Estimated by a model fitted to DFT

ML-r²SCAN+rVV10 gives a film of cubic HfC(100) on tetragonal Mo3B2(110) a W_sep of 4.32 J m-2. ML-r²SCAN+rVV10 predicts that a film of hexagonal LaZn5(0001) on cubic Mg2Si(111) (remark: this method failed a lab check: work of separation) has a W_sep of 1.3 J m-2. ML-r²SCAN+rVV10 gives P-3m1 Co2AlSi2(11-20) on P6/mmm NdGa2(10-11) a W_sep of 2.48 J m-2. ML-r²SCAN+rVV10 predicts that V(110) on Ni2B(112) (CuAl2 structure) (remark: this method has passed no lab check, and failed one on pairs that react) has a W_sep of 5.41 J m-2. ML-r²SCAN+rVV10 predicts that Ni(001)/rock salt-structured TaC(001) (remark: this method has passed no lab check, and failed one on pairs that react) has a W_sep of 3.45 J m-2. ML-r²SCAN+rVV10 gives a film of cubic BeS(110) on cubic BaS(100) a W_sep of 0.4 J m-2. ML-r²SCAN+rVV10 predicts that a film of 3C-Ag(100) on cubic Hg3S2Cl2(100) (remark: this method failed a lab check: work of separation) has a W_sep of 1.19 J m-2. ML-r²SCAN+rVV10 predicts that a film of hexagonal Sr(0001) on cubic Laves phase LuIr2(110) has a W_sep of 2.71 J m-2.